Values estimated by a neural network.

SrPt2SbSi (P4/nmm) by ML-r2SCAN meta-GGA → fraction of daylight transmitted by a 10-nm-thick film 36.6 %
NdGaOS2 (Pca21) by ML-r2SCAN meta-GGA → Debye temperature from the mean phonon frequency 470 K
SbB7O12 (P1), evaluated at temperature T = 300 K by ML-r2SCAN+rVV10 → lattice thermal conductivity of a polycrystal with 100 nm grains 2.35 W/(m K)
LaZnCuGa5 (Imm2) by ML-r2SCAN meta-GGA → maximum plasma frequency 5.27 eV
ScWS (P213) by ML-r2SCAN meta-GGA → longitudinal elastic wave velocity (vl) 5.30 km/s
HgGaSeBr (P3m1) by ML-r2SCAN+rVV10 shifted to the HSE06 gap → optical anisotropy Δn in the long-wavelength limit 0.102
AuPd2Te4 (Imm2) by ML-r2SCAN meta-GGA → DOS-weighted average phonon frequency ωav 108 1/cm
Y2Ag2Al3 (C2/m) by ML-r2SCAN meta-GGA → interband contribution to ε2 at 1 eV 36.9